Surrogate-model predictions for real and hypothetical materials (not first-principles results)

Q: What does ML-r2SCAN+rVV10 give for the (11-1) surface of Ba7Ge2Te3 (space group C2/m)?
A: The ionization energy is 2.55 eV.

Task: estimate the ML-r2SCAN result for a (22-1)-oriented monoclinic CaAl2TiO6 surface (space group C2/c).
Answer: ionization energy 6.83 eV

Task: estimate the ML-r2SCAN+U result for the (001) surface of Be2In2O5 (space group P-1).
Answer: ionization energy 6.61 eV

Task: estimate the ML-r2SCAN+rVV10 result for a (112)-oriented tetragonal Fr2(N3)Cl surface (space group P4/mbm).
Answer: ionization energy 4.36 eV

Q: What does ML-r2SCAN give for a (120)-oriented monoclinic Th3N4 surface (space group P2/c)?
A: The ionization energy is 3.38 eV.

Task: estimate the ML-r2SCAN result for the (1-10) surface of La7PdNb24O72 (space group P1).
Answer: ionization energy 6.48 eV

Task: estimate the ML-r2SCAN result for a (310)-oriented orthorhombic B2S3 surface (space group C2221).
Answer: ionization energy 6.13 eV

Q: What does ML-r2SCAN+rVV10 give for the (11-26) surface of LiHoS2 (space group R-3m) (remark: 4f levels left out)?
A: The ionization energy is 5.59 eV.

Task: estimate the ML-r2SCAN result for the (001) surface of YSb3Se6 (space group P21/m).
Answer: ionization energy 5.56 eV

Q: What does ML-r2SCAN+rVV10 give for the (010) surface of AgMgYTe3 (space group Cc)?
A: The ionization energy is 5.52 eV.

Task: estimate the ML-r2SCAN result for a (110)-oriented monoclinic NaLiNb2O6 surface (space group C2/c).
Answer: ionization energy 7.56 eV

Task: estimate the ML-r2SCAN+U+rVV10 result for the (11-20) surface of Cs4MgBr6 (space group R-3c).
Answer: ionization energy 5.77 eV

Task: estimate the ML-r2SCAN result for a (10-10)-oriented hexagonal Mg2Ti3O8 surface (space group P63mc).
Answer: ionization energy 7.26 eV

Q: What does ML-r2SCAN give for a (130) slab of orthorhombic Ca2BiO2(SbO4) (space group Cmc21)?
A: The ionization energy is 5.08 eV.

Task: estimate the ML-r2SCAN+rVV10 result for a (11-20)-oriented rhombohedral ordered CdTe0.25Se0.75 surface (space group R3m).
Answer: ionization energy 5.67 eV

Task: estimate the ML-r2SCAN result for a (10-11)-oriented hexagonal In5Si3S12N surface (space group P63/m).
Answer: ionization energy 6.22 eV

Task: estimate the ML-r2SCAN+rVV10 result for a (110)-oriented orthorhombic BeB2O4 surface (space group Pmn21).
Answer: ionization energy 7.70 eV

Q: What does ML-r2SCAN give for a (110)-oriented cubic Gd3Fe5O12 surface (space group I-43m)?
A: The ionization energy is 4.95 eV.

Q: What does ML-r2SCAN give for a (110)-oriented monoclinic Na2Np2O7 surface (space group P2/c)?
A: The ionization energy is 5.38 eV.

Q: What does ML-r2SCAN+U+rVV10 give for a (101)-oriented orthorhombic PdGd4O8 surface (space group Cmmm)?
A: The ionization energy is 5.49 eV.

Q: What does ML-r2SCAN+rVV10 give for a (120)-oriented orthorhombic AgCd2InS4 surface (space group Pmn21)?
A: The ionization energy is 6.02 eV.

Task: estimate the ML-r2SCAN result for the (1-11) surface of Cs4HfO4 (space group P-1).
Answer: ionization energy 2.72 eV

Task: estimate the ML-r2SCAN result for a (001) slab of tetragonal SN(GdN4) (space group P4/n).
Answer: ionization energy 6.87 eV

Q: What does ML-r2SCAN give for the (100) surface of PbZn2O3 (space group Cmc21)?
A: The ionization energy is 5.45 eV.